Surrogate-model predictions

compound & symmetry & system & method & remark & result \\
\hline
germanium & - & Ag atom at an interstitial site, q = 0 & ML-r2SCAN & - & migration barrier 0.26 eV \\
cubic BN & - & nearest-neighbour configuration of P substituting for B and the Fe_i defect & estimated HSE06 & shallow levels aren't counted & CBM-referenced depth of ε(+1/0) 1.32 eV \\
InGaZnO4 & P2/m & Ag_In-N_O complex, an ordered alloy & ML-predicted HSE06 & - & binding energy of the complex formed via Ag_In(-2) + N_O(0) → Ag_In–N_O(-2) 0.07 eV \\
bulk 2H-WS2 & - & Nb in place of one W atom beside B replacing a W atom & estimated HSE06 & shallow levels aren't counted & 0/-1 level below the conduction band minimum 1.39 eV \\
α-Al2O3 & R-3c & C at a site normally held by O and S at a site normally held by O on neighbouring sites & ML-HSE06 & shallow levels aren't counted & +2/+1 thermodynamic level (from VBM) 3.12 eV \\
polar orthorhombic HfO2 & Pca21 & substitutional La on the Hf site adjacent to one W atom in place of a host Hf atom & ML-estimated HSE06 & - & binding energy (positive if they attract) (Fermi level at the conduction band's bottom) -0.34 eV \\
HfSiO4 & I41/amd & Y at a Si site next to a V_Si vacancy & surrogate HSE06 & - & binding energy of the pair in charge state 0 1.79 eV \\
bixbyite In2O3 & - & nearest-neighbor pair of an extra, interstitial Fe atom and a F atom at an interstitial site & ML-estimated HSE06 & - & complex binding energy, F_i(0) + Fe_i(+2) → F_i–Fe_i(+2) 1.03 eV \\
rock-salt TaC & - & vacancy-assisted Ni on Ta sites (with V_Ta) & ML-estimated r2SCAN & - & migration enthalpy 4 eV \\
rutile SnO2 & - & Na_Sn-Ti_Sn pair & ML-estimated HSE06 & shallow levels aren't counted & position of the +1/0 level above the VBM 0.44 eV \\
Si-I & - & vacancy left by a missing Si atom in the first coordination shell of interstitial Cr & estimated HSE06 & - & complex binding energy, v_Si(-2) + Cr_i(+1) → v_Si–Cr_i(-1) 2.68 eV \\
GaN & - & complex formed by a substitutional In impurity at the Ga site and the vanadium interstitial & ML-HSE06 & - & Eb (In_Ga^× + vanadium_i^••• ⇌ (In_Ga-vanadium_i)^•••, > 0 is attractive) 0.08 eV \\